formula & space group & method & direct contribution to the absorption coefficient at 589 nm [per μm] \\
\hline
RbLi₆TaO₆ & R3̄m, no. 166 & ML-r²SCAN shifted to the HSE06 gap & 0.0 \\
BaSrMn₂O₅ & P4/mmm, no. 123 & ML-r²SCAN+U shifted to the HSE06 gap & 0.0 \\
Ca₅TiSn₄(InO₃)₁₀ & P1̄, no. 2 & ML-r²SCAN shifted to the HSE06 gap & 0.0 \\
BaSrCd₄Si₄O₁₄ & Cmcm, no. 63 & ML-r²SCAN shifted to the HSE06 gap & 0.0 \\
K2UZrO6 & Fm-3m & ML-r²SCAN shifted to the HSE06 gap + SOC & 0.0 \\
CsLi2MnBr5 & I4/mcm & ML-r²SCAN+U+rVV10 shifted to the HSE06 gap & 0.0 \\
BaCuP₂O₇ & P2₁/c, no. 14 & ML-r²SCAN shifted to the HSE06 gap & 0.0 \\
CsBCl₃ & Pnnm, no. 58 & ML-r²SCAN+rVV10 shifted to the HSE06 gap & 0.0 \\
BiCuNiTe & P4/nmm, no. 129 & ML-r²SCAN shifted to the HSE06 gap & 52.6 \\
Cs₅VO₄F₂ & Amm2, no. 38 & ML-r²SCAN+rVV10 shifted to the HSE06 gap & 0.0 \\
Ba2Ca2P2S & Pna21 & ML-r²SCAN+rVV10 shifted to the HSE06 gap & 1.6 \\
K₂NiPdF₈ & Cmmm, no. 65 & ML-r²SCAN+U shifted to the HSE06 gap & 0.0 \\
Cu₄TeSeO₁₀ & Pnnm, no. 58 & ML-r²SCAN shifted to the HSE06 gap & 0.0 \\
C₆H₁₇Cl₃SiS₂P₂ & P1̄, no. 2 & ML-r²SCAN+rVV10 shifted to the HSE06 gap & 0.0 \\
CaRu(BO₃)₂ & R3̄, no. 148 & ML-r²SCAN shifted to the HSE06 gap & 0.3 \\
AgBTe₂ & C2/c, no. 15 & ML-r²SCAN+rVV10 shifted to the HSE06 gap & 9.2 \\
Cs₂VBr₃F & Immm, no. 71 & ML-r²SCAN+U+rVV10 shifted to the HSE06 gap & 0.0 \\
SrEu₄F₁₀ & Immm, no. 71 & ML-r²SCAN shifted to the HSE06 gap & 0.0 \\
Sr₂BiNiS₆ & I4/m, no. 87 & ML-r²SCAN+U shifted to the HSE06 gap & 34.5 \\
TiTa(PO₄)₃ & R3c, no. 161 & ML-r²SCAN shifted to the HSE06 gap & 0.0 \\
RaSr₂Ti₁₅O₃₃ & P4/mmm, no. 123 & ML-r²SCAN shifted to the HSE06 gap & 0.0 \\
Pb₃Cd₂O₈ & C2/m, no. 12 & ML-r²SCAN shifted to the HSE06 gap & 1.6 \\
Mg₂VPt₃Sb₃ & Cc, no. 9 & ML-r²SCAN shifted to the HSE06 gap & 40.5 \\
Rb₃Gd₃HfS₈ & Pmn2₁, no. 31 & ML-r²SCAN+rVV10 shifted to the HSE06 gap & 0.0 \\
Fe₂SeO₄ & P4₁, no. 76 & ML-r²SCAN+U shifted to the HSE06 gap & 0.0 \\
Ca₃GaF₉ & Pnma, no. 62 & ML-r²SCAN shifted to the HSE06 gap & 0.0 \\
Bi₂MoO₆ & P2/c, no. 13 & ML-r²SCAN+U shifted to the HSE06 gap & 0.0 \\
CePH & F4̄3m, no. 216 & ML-r²SCAN shifted to the HSE06 gap & 52.1 \\
Na2PbNiO4 & P2/m & ML-r²SCAN+U shifted to the HSE06 gap & 0.0 \\
C₁₄H₉ClLi₂ & P2₁, no. 4 & ML-r²SCAN+rVV10 shifted to the HSE06 gap & 0.0 \\
AlGaFe2Ag2At12 & P312 & ML-r²SCAN+U shifted to the HSE06 gap & 0.6 \\
Sr2LaFeO6 & P21/c & ML-r²SCAN+U shifted to the HSE06 gap & 0.0 \\